The following values are all machine-learning estimates of the named functional's results, rather than calculations or measurements. Some random noise has been added.

For the binding energy (cost of moving the two defects far apart, all species neutral) of the 1NN complex of Ag at an interstitial site with substitutional As in Si (Fd-3m), ML-HSE06 yields 0.4 eV.
For reference, the ML-HSE06 vacancy-dopant cluster binding energy (amount by which the neutral cluster lies below all its isolated neutral parts) for a complex of one vacancy and one Sn and three B on adjoining lattice sites in Ge is 0.65 eV.
The table lists the ML-HSE06 pair binding energy (energy of the isolated neutral defects minus that of the neutral pair) for a single F interstitial adjacent to an interstitial Nb atom in Si as 0.9 eV.
The ML-HSE06 number for the stepwise interstitial binding energy of one O atom in an interstitial position held at the vacancy-dopant cluster B4V in Ge (remark: all defects neutral) is 3.17 eV.
The entry for the nearest-neighbour configuration of one Zr atom in an interstitial position and substitutional W on the Ge site in SiGe, ordered as zinc blende (the real alloy is random) records the ML-HSE06 binding energy (energy released when two neutral defects form a neutral pair) as 2.1 eV.
For a system consisting of the nearest-neighbour configuration of Ru substituting for Si and In on the Si sublattice in silicon, the ML-HSE06 neutral-pair binding energy (positive when the pair is more stable than its separate neutral parts) is 0.47 eV.
With the ML-HSE06 functional, the binding energy (separated minus paired, all defects neutral) for SiGe (F-43m) with substitutional Co on the Ge site sitting right next to Na occupying one Si site works out to 1.6 eV.
In ML-HSE06, the neutral-pair binding energy associated with the nearest-neighbour configuration of Hf at a site normally held by Si and F on the Ge sublattice in SiGe, ordered as zinc blende (the real alloy is random) is about 2.72 eV.
For the incremental interstitial binding energy for the complex formed when the Nb_i defect joins a vacancy decorated with one N on adjacent substitutional sites in Ge (Fd-3m) (remark: all defects neutral), the ML-HSE06 value is 4.6 eV.
The ML-HSE06 value of the incremental interstitial binding energy for one Fe atom in an interstitial position attached to a monovacancy with one Sb substituted in its first shell in germanium (remark: all defects neutral) is 3.28 eV.
The table lists the ML-HSE06 interstitial detachment energy (cost of moving the added interstitial far from the cluster, all species neutral) for the defect in silicon made by adding an extra Hf atom between lattice sites to the P2V complex as 3.2 eV.
The binding energy (cost of moving the two defects far apart, all species neutral) that ML-HSE06 assigns to the 1NN complex of a single Bi atom replacing Si with Hf substituting for Si in Si (Fd-3m) is 1.00 eV.
Entry for one Mg atom in place of a host Ge atom next to the Br_Si substitutional defect in SiGe, ordered as zinc blende (the real alloy is random): ML-HSE06 neutral-pair binding energy = 2.8 eV.
Checked the ML-HSE06 interstitial trapping energy (energy before capture minus energy after, neutral charge states throughout) for silicon containing an extra Na atom between lattice sites attached to a single S3V defect and got 2.67 eV.
In the ML-HSE06 description of a monovacancy with two Sn and two In substituted in its first shell in germanium (remark: all defects neutral), the total cluster binding energy is about 3.13 eV.
